Machine-learning estimates, not calculations

Within surrogate r2SCAN+rVV10, P63/mmc Mg(10-10) on Im-3m Li(110) is found to have a work of separation of 1.19 J/m².

boron suboxide (01-12) with a TmTl (100) overlayer was studied in surrogate r2SCAN+rVV10 (remark: this method failed a lab check: work of separation), where its work of separation equals 3.86 J/m².

tantalum monoboride (010) with a Sr$_{3}$SnO (100) overlayer was studied in surrogate r2SCAN+rVV10, where its work of separation equals 2.19 J/m².

Pt$_{2}$Ge$_{3}$ (100) with a Ta$_{2}$Te$_{3}$ (20-1) overlayer was studied in surrogate r2SCAN+rVV10, where its work of separation equals 1.03 J/m².

Within surrogate r2SCAN+rVV10, Pm-3m NdCd(111) on P-3m1 La2O3(0001) (remark: this method failed a lab check: work of separation) is found to have a work of separation of 1.24 J/m².

P63/mmc Zn(10-10) on Fddd SrN6(011) was studied in surrogate r2SCAN+rVV10 (remark: this method failed a lab check: work of separation), where its work of separation equals 0.37 J/m².

AuZn (110) with a Ta$_{3}$S$_{2}$ (010) overlayer was studied in surrogate r2SCAN+rVV10, where its work of separation equals 0.75 J/m².

ScRh$_{3}$ (100) with an YGe (010) overlayer was studied in surrogate r2SCAN+rVV10, where its work of separation equals 3.88 J/m².

Within surrogate r2SCAN+rVV10, strontium dialuminate (100) with a monoclinic alumina (100) overlayer is found to have a work of separation of 0.81 J/m².

P63/mmc NiAs(10-10) on Fm-3m HgPo(110) was studied in surrogate r2SCAN+rVV10, where its work of separation equals 1.11 J/m².

Pm-3m RuAl(111) on I4/mcm CuAl2(110) was studied in surrogate r2SCAN+rVV10, where its work of separation equals 5.13 J/m².

Within surrogate r2SCAN+rVV10, IrGe (001) with a ruthenium aluminide (110) overlayer is found to have a work of separation of 3.28 J/m².

Within surrogate r2SCAN+rVV10, Rh(111) on ZrN(110) (rock salt structure) (remark: this method has passed no lab check, and failed one on pairs that react) is found to have a work of separation of 4.14 J/m².

thallium indium diselenide (110) with a silver (100) overlayer was studied in surrogate r2SCAN+rVV10 (remark: this method failed a lab check: work of separation), where its work of separation equals 1.04 J/m².

Within surrogate r2SCAN+rVV10, RbTmS$_{2}$ (0001) with a platinum(II) sulfide (100) overlayer is found to have a work of separation of 0.78 J/m².

Within surrogate r2SCAN+rVV10, lead tetrafluoride (001) with a Nb$_{6}$C$_{5}$ (11-1) overlayer (remark: this method failed a lab check: work of separation) is found to have a work of separation of 6.38 J/m².

Pm-3m VTc(111) on P63/mcm Y5Si3(0001) was studied in surrogate r2SCAN+rVV10, where its work of separation equals 3.73 J/m².

LaAsTe (001) with a PaAs$_{2}$ (001) overlayer was studied in surrogate r2SCAN+rVV10 (remark: this method failed a lab check: work of separation), where its work of separation equals 1.03 J/m².

titanium dioxide (100) (P4$_{2}$/mnm) with a SrAg$_{5}$ (10-10) overlayer was studied in surrogate r2SCAN+rVV10 (remark: this method failed a lab check: work of separation), where its work of separation equals 1.42 J/m².

MgCu$_{2}$ (111) with a NiMnSb (111) overlayer was studied in surrogate r2SCAN+rVV10, where its work of separation equals 2.83 J/m².

Within surrogate r2SCAN+rVV10, cobalt monosilicide (111) with a tin (110) overlayer is found to have a work of separation of 2.76 J/m².

Within surrogate r2SCAN+rVV10, strontium carbonate (001) with a SrTl (110) overlayer (remark: this method failed a lab check: work of separation) is found to have a work of separation of 0.9 J/m².

P4/mbm Nb3Si2(100) on Fd-3m Ge(111) was studied in surrogate r2SCAN+rVV10 (remark: this method failed a lab check: work of separation), where its work of separation equals 2.8 J/m².

Within surrogate r2SCAN+rVV10, cesium lead fluoride (110) with a lanthanum yttrium oxide (100) overlayer is found to have a work of separation of 0.87 J/m².